Compound; Symmetry; System; Functional; Energy of formation [eV]
In4Si; P-43m; V_Si⁰ center, μ_Si at the Si-rich limit; ML-r2SCAN; 0.33
Rb6Ge6SeO10; P-62c; V_O⁰ center, μ_O at the O-rich limit; ML-r2SCAN+rVV10; 4.05
ordered Mg0.8Cd0.2Se; I-4; V_Se⁰ center, μ_Se at the Se-rich limit; ML-r2SCAN+rVV10; 3.76
InPbY2; P4/mmm; V_In⁰ center, μ_In at the In-rich limit; ML-r2SCAN; 1.69
Sr3Si5; P-62m; neutral Si vacancy, Si-rich; ML-r2SCAN; 0.74
ScAlNi6; P-6; neutral Ni vacancy, Ni-rich; ML-r2SCAN; 1.13
MnCrO4; C2/m; V_O⁰ center, μ_O at the O-rich limit; ML-r2SCAN+U; 2.68
CdPtSc2; Amm2; V_Pt⁰ center, μ_Pt at the Pt-rich limit; ML-r2SCAN; 3.13
V2Eu2BaO8; R-3m; Vac_Ba⁰ center, μ_Ba at the Ba-rich limit; ML-r2SCAN; 4.17
gallium orthoarsenate; Cmmm; V_O⁰ center, μ_O at the O-rich limit; ML-r2SCAN; 3.47
Au5Ti3Sr; C2/m; V_Ti⁰ center, μ_Ti at the Ti-rich limit; ML-r2SCAN; 1.65
PbTcNa2; F-43m; V_Pb⁰ center, μ_Pb at the Pb-rich limit; ML-r2SCAN; 1.63
CuCo2Ge; Fm-3m; V_Cu⁰ center, μ_Cu at the Cu-rich limit; ML-r2SCAN; 0.67
FeAsO4; P3121; neutral O vacancy, O-rich; ML-r2SCAN; 2.79
GaDy2LaSr2O8; Fmmm; V_La⁰ center, μ_La at the La-rich limit; ML-r2SCAN; 12.57
SbNi2O2; I4/mmm; V_Sb⁰ center, μ_Sb at the Sb-rich limit; ML-r2SCAN; 0.72
BiTaCl8; C2/c; neutral Bi vacancy, Bi-rich; ML-r2SCAN+rVV10; 5.75
Ag2Sb2TiSe6; P-31m; V_Sb⁰ center, μ_Sb at the Sb-rich limit; ML-r2SCAN; 0.76
Tc6FeMn5Y3C12N; P-3m1; V_C⁰ center, μ_C at the C-rich limit; ML-r2SCAN; 0.60
Nb3InC2; P63/mmc; neutral C vacancy, C-rich; ML-r2SCAN; 1.56
Pd3CuY8; P4/mmm; V_Cu⁰ center, μ_Cu at the Cu-rich limit; ML-r2SCAN; 0.89
ZnHg3S4; R3m; neutral S vacancy, S-rich; ML-r2SCAN; 1.13
SbSeO3F; P2_1/m; V_Se⁰ center, μ_Se at the Se-rich limit; ML-r2SCAN; 3.69
VNbEuO5; P3m1; Vac_O⁰ center, μ_O at the O-rich limit; ML-r2SCAN; 5.55